Estimated by a model fitted to DFT

[ML-predicted HSE06] zinc-blende BAs, nearest-neighbour configuration of Cr at an interstitial site and a single B vacancy: complex binding energy, v_B(-2) + Cr_i(+1) → v_B–Cr_i(-1) = 2.88 eV
[surrogate HSE06] α-Al2O3 [R-3c], niobium in place of one aluminum atom paired with a Zn_Al substitution: binding energy (positive if they attract) (Fermi level at the conduction band's bottom) = -0.58 eV
[ML-estimated HSE06] wurtzite GaN [P63mc], extra Na atom between lattice sites and one Hf atom in place of a host Ga atom side by side: binding energy associated with Hf_Ga(+1) + Na_i(+1) → Hf_Ga–Na_i(+2) = -0.38 eV
[ML-HSE06] α-quartz SiO2 [P3221], nearest-neighbor pair of a Hf atom occupying a Si site and Cu replacing a Si atom: energy lowering upon pairing, Cu_Si(+1) + Hf_Si(0) → Cu_Si–Hf_Si(+1) = 0.65 eV
[surrogate HSE06] 4H-SiC [P63mc], C substituting for Si paired with substitutional Pd on the C sublattice: binding energy with the Fermi level at mid-gap = 2.28 eV
[surrogate HSE06] cubic In2O3, As atom occupying an O site paired with a Te atom occupying an O site: energy lowering upon pairing, As_O(+3) + Te_O(0) → As_O–Te_O(+3) = 1.07 eV
[estimated HSE06] rock-salt MgO, first-neighbour pair formed by substitutional B on the Mg site and one Be atom in an interstitial position: energy released by the reaction B_Mg(-1) + Be_i(0) → B_Mg–Be_i(-1) = 3.53 eV
[ML-estimated HSE06] beta-Si3N4 [P63/m], first-neighbour pair formed by La at a site normally held by Si and a single O interstitial: binding energy for E_F pinned at the conduction band's bottom = -3.03 eV
[ML-HSE06] wurtzite AlN [P63mc], Nb_Al substitutional defect with the Y-on-Al substitution as its nearest neighbour: equilibrium binding energy at mid-gap = 0.15 eV
[ML-estimated HSE06] cubic BN, substitutional sodium on the boron sublattice beside calcium at a boron site: binding energy (positive if they attract) (Ca_B(-1) + Na_B(-1) → Ca_B–Na_B(-2)) = 0.65 eV
[ML-HSE06] sinoite (Si2N2O), vacancy on the Si site beside a Ta_Si substitution: charge-neutral pair binding energy = 4.25 eV
[ML-estimated HSE06] tetragonal SrTiO3, one La atom in place of a host Sr atom immediately neighbouring a single Lu atom replacing Ti: complex binding energy, La_Sr(+1) + Lu_Ti(-1) → La_Sr–Lu_Ti(0) = -0.14 eV
[ML-predicted HSE06] sphalerite-type CdTe, single Cu atom replacing Cd directly beside I substituting for Te: energy released by the reaction Cu_Cd(-1) + I_Te(+1) → Cu_Cd–I_Te(0) = 0.49 eV
[ML-predicted HSE06] monoclinic ZrO2 [P21/c], W_Zr substitution paired with an extra, interstitial C atom: binding energy (positive if they attract) (between neutral defects) = 1.7 eV
[surrogate HSE06] zinc-blende GaP, Na_Ga-V_P complex: pair binding energy for a Fermi level at the conduction band's bottom = 0.16 eV
[ML-predicted HSE06] hexagonal La2O3 [P-3m1], As on La's site next to interstitial La: binding energy in the neutral charge state = 4.21 eV
[ML-HSE06] zinc-blende ZnS [F-43m], one C atom in place of a host S atom and an interstitial Mn atom side by side: binding energy (positive if they attract) (C_S(-1) + Mn_i(+1) → C_S–Mn_i(0)) = 2.31 eV
[ML-predicted HSE06] diamond-cubic Ge [Fd-3m], complex of substitutional As on the Ge sublattice and a C atom at an interstitial site: stabilization energy of the pair in As_Ge(+1) + C_i(-1) + e⁻ → As_Ge–C_i(-1) = 0.76 eV
[ML-predicted HSE06] Hf0.5Zr0.5O2 in hafnia's polar orthorhombic form, with Hf and Zr in alternate (001) planes, Be occupying one Zr site adjacent to an extra Cu atom between lattice sites: charge-conserving binding energy for Be_Zr(0) + Cu_i(+2) → Be_Zr–Cu_i(+2) = 1.58 eV
[estimated HSE06] monoclinic HfO2, Ca in place of one Hf atom next to a Ni interstitial: binding energy for all-neutral constituents = 4.64 eV
[estimated HSE06] rutile GeO2, W at a Ge site next to a H_i interstitial: association energy for W_Ge(+1) + H_i(+1) → W_Ge–H_i(+2) = -0.27 eV
[ML-predicted HSE06] wurtzite ZnO, Ni_Zn-Zn_i complex: binding energy (positive if they attract) (Ni_Zn(0) + Zn_i(+2) + e⁻ → Ni_Zn–Zn_i(+1)) = 0.66 eV
[surrogate HSE06] zinc-blende ZnSe [F-43m], Zr on the Zn sublattice directly beside the I-on-Se substitution: complex binding energy with E_F at mid-gap = -0.84 eV
[ML-estimated HSE06] cubic CeO2, Ag on the Ce site paired with a Sc atom occupying a Ce site: pair binding energy at total charge 0 = 1.13 eV